Output of a DFT surrogate for possibly hypothetical materials (not simulated directly):

Task: estimate the ML-r²SCAN result for W5Si3 on Si(001), with segregated H.
Answer: γ_int 1.49 J/m^2

Q: What does ML-r²SCAN give for YAg3Ga2 [P-3m1, No. 164]?
A: The G is 24.8 GPa.

Task: estimate the ML-r²SCAN result for amorphous Zr0.92Al0.08O1.354N0.404 (remark: a learned potential made the glass).
Answer: static dielectric constant ε_0 25.8

Task: estimate the ML-r2SCAN+rVV10 result for amorphous Si72B18Zn10 oxide (remark: a learned potential made the glass).
Answer: Young modulus 53 GPa